Estimates from a network trained on simulations

We ran ML-r2SCAN meta-GGA on the Al(W) alloy at 550 K and found that its free energy of grain boundary segregation is -0.36 eV.

We ran ML-r2SCAN meta-GGA on the Pt(Nb) alloy at 600 K and found that its free energy of grain boundary segregation is -0.07 eV.

We ran ML-r2SCAN meta-GGA on the Pd(Sn) alloy at 900 K and found that its free energy of grain boundary segregation is -0.22 eV.

We ran ML-r2SCAN meta-GGA on the Ti(Pd) alloy at 900 K and found that its free energy of grain boundary segregation is -0.32 eV.

When the Cu(Ga) alloy at 650 K is calculated with ML-r2SCAN meta-GGA, the free energy of grain boundary segregation is -0.23 eV.

When the Rh(Pb) alloy at 750 K is calculated with ML-r2SCAN meta-GGA, the free energy of grain boundary segregation is -0.87 eV.

When Mo in Al at 800 K is calculated with ML-r2SCAN meta-GGA, the free energy of grain boundary segregation is -0.33 eV.

When the Ni(H) alloy at 700 K is calculated with ML-r2SCAN meta-GGA, the free energy of grain boundary segregation is -0.27 eV.

We ran ML-r2SCAN meta-GGA on I in Pt at 400 K and found that its free energy of grain boundary segregation is -1.11 eV.

When the Ni(Nb) alloy at 750 K is calculated with ML-r2SCAN meta-GGA, the free energy of grain boundary segregation is -0.61 eV.

When the Rh(F) alloy at 600 K is calculated with ML-r2SCAN meta-GGA, the free energy of grain boundary segregation is -1.39 eV.

We ran ML-r2SCAN meta-GGA on the Al(Sn) alloy at 850 K and found that its free energy of grain boundary segregation is -0.65 eV.